crystal; method; remark; electron barrier height [eV]
ML PtTe2/Cd(10-10); ML-r²SCAN+rVV10 with HSE06 band edges; this method failed a lab check; 0.66
ML PdSe2/ZrN(100); ML-r²SCAN+rVV10 with HSE06 band edges; this method failed a lab check; 0.93
ML ZrNCl/ZrC(100); ML-r²SCAN+rVV10 with HSE06 band edges; this method failed a lab check; 0.05
ML TiS3/TiS2; ML-r²SCAN+rVV10 with HSE06 band edges; this method failed a lab check; 0.88
ML Bi2Te3/Re(0001); ML-r²SCAN+rVV10 with HSE06 band edges; this method failed a lab check; -0.81
ML BiOCl/ZrC(100); ML-r²SCAN+rVV10 with HSE06 band edges; this method failed a lab check; -0.35
monolayer h-BN on Ti(10-10); ML-r²SCAN+rVV10 with HSE06 band edges; this method failed a lab check; 1.81
ML h-BN/Pd(110); ML-r²SCAN+rVV10 with HSE06 band edges; this method failed a lab check; 2.69
ML SnS/Rh(111); ML-r²SCAN+rVV10 with HSE06 band edges; this method failed a lab check; 0.78
ML WSSe (Se side down)/RhTe2; ML-r²SCAN+rVV10 with HSE06 band edges; this method failed a lab check; 1.48
ML WSi2N4/Cu(110); ML-r²SCAN+rVV10 with HSE06 band edges; this method failed a lab check; 0.46
ML Bi2Se3/Ti2CCl2; ML-r²SCAN+rVV10 with HSE06 band edges; this method failed a lab check; -0.57
ML PbI2/Pd(100); ML-r²SCAN+rVV10 with HSE06 band edges; this method failed a lab check; 1.00
ML PdS2/Pt(111); ML-r²SCAN+rVV10 with HSE06 band edges; this method failed a lab check; 0.79
monolayer PtSe2 on As(0001); ML-r²SCAN+rVV10 with HSE06 band edges; this method failed a lab check; 0.42
monolayer SnSe on Co(10-10); ML-r²SCAN+rVV10 with HSE06 band edges; this method failed a lab check; 0.52